Surrogate-model predictions

At the estimated r2SCAN meta-GGA level, V_N-mediated Cl_N diffusion in wurtzite gallium(III) nitride (singly positive) shows a migration barrier of 4.35 eV.
According to surrogate HSE06 hybrid DFT, V_Si-mediated Zr_Si diffusion in 4H-carborundum (doubly negative) has a migration barrier of 3.68 eV.
At the ML-estimated r2SCAN meta-GGA level, interstitial Cr (Crᵢ) diffusion in rhombohedral yttrium oxide fluoride (doubly positive) shows a migration barrier of 2 eV.
According to ML-estimated r2SCAN meta-GGA, interstitial C (Cᵢ) diffusion in rock-salt magnesia (doubly negative) has a migration barrier of 1.88 eV.